Estimates for ideal, clean interfaces

With ML-r2SCAN+rVV10, we obtain for Fd-3m YNi2(111) on Pa-3 PdAs2(100) a work of separation W_sep of 3.06 J/m².
With ML-r2SCAN+rVV10, we obtain for Ta(100) on RuSb₂(101) (remark: this method failed a lab check: work of separation) a work of separation W_sep of 3.53 J/m².
Calculations on Au(110) on Cr₃C₂(001) with ML-r2SCAN+rVV10 yield a work of separation W_sep of 3.18 J/m².
Calculations on IrP₃(100) on Rb₂HgO₂(001) with ML-r2SCAN+rVV10 yield a work of separation W_sep of 0.29 J/m².
With ML-r2SCAN+rVV10, we obtain for LiZnP(110) on tetragonal PbTiO₃(210) a work of separation W_sep of 1.13 J/m².
With ML-r2SCAN+rVV10, we obtain for Pt₃Ge(101) on tetragonal MoO₂(100) a work of separation W_sep of 1.36 J/m².
With ML-r2SCAN+rVV10, we obtain for the BaWO₄(101) (scheelite type)–Rh(111) interface (remark: this method failed a lab check: a work of adhesion's change between two substrates) a work of separation W_sep of 0.74 J/m².
Calculations on LaGa₂(0001) on MgB₉N(0001) with ML-r2SCAN+rVV10 (remark: this method failed a lab check: work of separation) yield a work of separation W_sep of 2.24 J/m².
With ML-r2SCAN+rVV10, we obtain for InTaO₄(010) on K₃As(0001) a work of separation W_sep of 0.84 J/m².
Calculations on BAs(110) on ZrSe₂(0001) with ML-r2SCAN+rVV10 yield a work of separation W_sep of 0.31 J/m².
Calculations on WSe₂(0001) on CaHBr(001) with ML-r2SCAN+rVV10 yield a work of separation W_sep of 0.23 J/m².
With ML-r2SCAN+rVV10, we obtain for the WO₃(1̄01) (monoclinic tungsten trioxide type)–Al(001) interface (remark: this method failed a lab check: a work of adhesion's change between two substrates) a work of separation W_sep of 1.19 J/m².
Calculations on P63/mmc Tm(10-11) on P6/mmm ZrB2(10-11) with ML-r2SCAN+rVV10 yield a work of separation W_sep of 3.21 J/m².
Calculations on PtS(100) on cubic ZrO₂(111) with ML-r2SCAN+rVV10 yield a work of separation W_sep of 1.02 J/m².
With ML-r2SCAN+rVV10, we obtain for I41/amd Sn(101) on R-3m MgAl2Se4(0001) (remark: this method failed a lab check: work of separation) a work of separation W_sep of 0.26 J/m².
Calculations on P6/mmm SrPd5(10-10) on P63/mmc Ti3SiC2(0001) with ML-r2SCAN+rVV10 yield a work of separation W_sep of 5.12 J/m².